About these data: all values are estimated by a machine-learned model of the named method and are neither calculated nor measured. Some random noise has been added.

System: Sn occupying one Ge site at the interface of ScSi on Ge(110) (remark: an idealized interface); functional: estimated DFT (r2SCAN); segregation energy per dopant atom: -0.18 eV.
We consider the (Br(Ge)–H(i)) defect complex in diamond-cubic Ge, for which the estimated hybrid DFT (HSE06) binding energy (positive if they attract) (between neutral defects) is about 1.9 eV.
Note that the estimated hybrid DFT (HSE06) binding energy (positive if they attract) (between neutral defects) for a pair made of Au replacing Ge and Cu replacing Si in zinc-blende Si0.5Ge0.5 (atomically ordered alloy) is 0.7 eV.
In estimated r2SCAN+rVV10, the relaxed work of separation associated with W(110)/Si-terminated Ti₃SiC₂(0001) with a sheet density of 7.4e14 Cl atoms per cm² between film and substrate (remark: this method has passed no lab check, and failed one on pairs that react) is 0.5 J m⁻².
With the estimated hybrid DFT (HSE06) functional, the binding energy of the complex (> 0 is attractive) for neutral defects for Al on Zr's site next to interstitial Cr in monoclinic ZrO2 (P21/c) works out to 5.4 eV.
The estimated r2SCAN+rVV10 data give the interfacial work of separation (both surfaces relaxed, impurity retained by the one that binds it more strongly) for the Ni(001)/tetragonal zirconia-structured ZrO₂(101) stack with 9.9e14 atoms/cm² of O between the layers (remark: this method failed a lab check: a work of adhesion's change between two substrates) as 0.8 J m⁻².
In estimated r2SCAN+rVV10, the relaxed work of separation (cost per unit area of detaching the film, with the impurity on the more favourable face) associated with Ag(001)/IrO₂(101) with Cr at a dose of 1.3e15 cm^-2 between film and substrate (remark: this method has passed no lab check, and failed one on pairs that react) is 2.60 J m⁻².
If you need the solute segregation energy (energy with the dopant at its preferred interface site less that with it in the semiconductor) for the TaSi₂/Ge(111) heterointerface hosting one Te atom in place of a host Ge atom (remark: an idealized interface), estimated DFT (r2SCAN) gives -1.9 eV.
Modelling hafnium at an interstitial site complexed with tantalum at an interstitial site (Hf_{i}–Ta_{i}) in zinc-blende Si0.5Ge0.5 (F-43m, ordered alloy structure) with estimated hybrid DFT (HSE06), one finds that the binding energy (positive if they attract) (between neutral defects) is 1.70 eV.
In the case of Ir(111) deposited over 2.5 atoms/nm² of F on baddeleyite-structured ZrO₂(001) (remark: not checked against measurements), the relaxed separation energy per unit area from estimated DFT (r2SCAN) is 1.0 J m⁻².
Based on estimated DFT (r2SCAN), the impurity-modified work of separation for the Ru(0001)/Pd₂Si(112̄1) stack with 3.8 O atoms per square nanometre between the layers (remark: not checked against measurements) is estimated at 2.1 J m⁻².
For Zn(0001) on NbB(111) with a sheet density of 6.1e14 O atoms per cm² where the two meet (remark: not checked against measurements), we find the estimated DFT (r2SCAN) relaxed work of separation to be 0.9 J m⁻².
The estimated DFT (r2SCAN) data give the interfacial segregation energy (energy at the preferred interface site, taking the semiconductor interior as zero) for the Se-on-Ge substitution at the boundary between Ge(111) and a film of BaSi (remark: an idealized interface) as -4.2 eV.
